Ti2O3(11-20)/CoAl(110), fit 2 | ML-r²SCAN+rVV10 (remark: this method failed a lab check) | ideal work of separation (W_sep) 2.02 J/m^2
Ba3P2O8(01-15)/Bi2Se3(0001) | ML-r²SCAN+rVV10 (remark: this method failed a lab check) | ideal work of separation (W_sep) 0.32 J/m^2
R-3m Ge4As2Te7(0001) on Fd-3m Si(110), fit 3 | ML-r²SCAN+rVV10 (remark: this method failed a lab check) | ideal work of separation (W_sep) 0.93 J/m^2
C2/c Y2SiO5(10-1) on R-3m Bi(01-12) | ML-r²SCAN+rVV10 (remark: this method failed a lab check) | ideal work of separation (W_sep) 0.48 J/m^2
Er(10-10)/Sb(0001) | ML-r²SCAN+rVV10 (remark: this method failed a lab check) | ideal work of separation (W_sep) 2.10 J/m^2
Al4CO4(010)/GaSb(110) | ML-r²SCAN+rVV10 (remark: this method failed a lab check) | ideal work of separation (W_sep) 0.68 J/m^2
ThCu2P2(0001)/BaZrO3(110), fit 2 | ML-r²SCAN+rVV10 (remark: this method failed a lab check) | ideal work of separation (W_sep) 0.89 J/m^2
BaSiF6(11-20)/Si(111), fit 2 | ML-r²SCAN+rVV10 (remark: this method failed a lab check) | ideal work of separation (W_sep) 0.51 J/m^2
TaRu(110)/Cu3Al(001) | ML-r²SCAN+rVV10 (remark: this method failed a lab check) | ideal work of separation (W_sep) 4.01 J/m^2
VN(100)/Ge(111) | ML-r²SCAN+rVV10 (remark: this method failed a lab check) | ideal work of separation (W_sep) 1.28 J/m^2
Pm-3m TaIr3(100) on P4mm PbTiO3(100) | ML-r²SCAN+rVV10 (remark: this method failed a lab check) | ideal work of separation (W_sep) 3.15 J/m^2
Fe3Al2Si3(001)/BiSe2(100) | ML-r²SCAN+rVV10 (remark: this method failed a lab check) | ideal work of separation (W_sep) 2.23 J/m^2